# Learned estimates of DFT results for possibly hypothetical materials (not calculations)

Compound, Method, Remark, Valence offset (film less substrate) [eV]
cubic KTaO₃(110)/orthorhombic BaSiN₂(010) heterojunction, ML-r2SCAN+rVV10 with HSE06 band edges, -, -3.45
trigonal Se(101̄0)/orthorhombic SrV₂O₆(001) heterojunction, ML-r2SCAN+rVV10 with HSE06 band edges, -, 2.62
"rock-salt NaH(100)/cubic Ge(100) heterojunction, lattice match 2", ML-r2SCAN+rVV10 with HSE06 band edges, -, -2.69
orthorhombic CaZrO₃(100)/cubic BaSnO₃(110) heterojunction, ML-r2SCAN+rVV10 with HSE06 band edges, -, -0.01
monoclinic Ga₂O₃(100)/rhombohedral Sb₂Te₃(0001) heterojunction, ML-r2SCAN+rVV10 with HSE06 band edges, -, -3.06
C2/c Nb2O5(111) on C2/c BiVO4(010), ML-r2SCAN+rVV10 with HSE06 band edges, -, -0.46
tetragonal LaOCl(001)/rhombohedral CrCl₃(0001) heterojunction, ML-r2SCAN+rVV10 with HSE06 band edges, -, 0.53
"orthorhombic Gd₃NbO₇(100)/cubic Si(110) heterojunction, lattice match 2", ML-r2SCAN+rVV10 with HSE06 band edges, 4f levels left out, -3.44
cubic Rb₂TeCl₆(110)/cubic BaO(100) heterojunction, ML-r2SCAN+rVV10 with HSE06 band edges, -, -2.08
P-3m1 Mg3Nb6O11(11-20) on F-43m ZnS(110), ML-r2SCAN+rVV10 with HSE06 band edges, -, 1.67
R-3m NaInSe2(10-14) on C2/m Ga2O3(100), ML-r2SCAN+rVV10 with HSE06 band edges, -, 2.22
"R-3m CdCl2(0001) on F-43m InP(111)A, fit 2", ML-r2SCAN+rVV10 with HSE06 band edges, -, -4.07